Learned estimates of DFT results for known or invented materials (not first-principles results):

Ca₈Ti₅Zn₆Au₅ (space group C2/m) / ML-DFT-r2SCAN / predicted band gap 0.00 eV
PdBiTe₄ (space group P2/m) / ML-r2SCAN+rVV10 / formation energy -0.21 eV per atom
Ti₂RhIr₅B₂ (space group P4/mbm), (311) face / ML-RPBE / adsorption energy of H by RPBE -0.69 eV
a-N₁₉Te₇₄H₇ (density 2.413 g/cm³) / ML-r2SCAN+rVV10 (remark: a learned potential made the glass) / formation energy 0.23 eV/atom